Properties predicted by machine learning for known or invented materials

compound  space group  theory  visible transmittance T_vis at a film thickness of 10 nm [%]
Ba3Al2SnGe  Imm2  ML-r2SCAN  30
TiAu6Al  C2/m  ML-r2SCAN  18
Co5Al3  Cmmm  ML-r2SCAN  29
NbNiCuMg  F-43m  ML-r2SCAN  23
Y3Ni3Au8  Immm  ML-r2SCAN  26
Mg12Zn3CoNi2  P-42c  ML-r2SCAN  18
MgRu2Sb2  I4/mmm  ML-r2SCAN  30
Ca2Ni6Ag  C2/m  ML-r2SCAN  27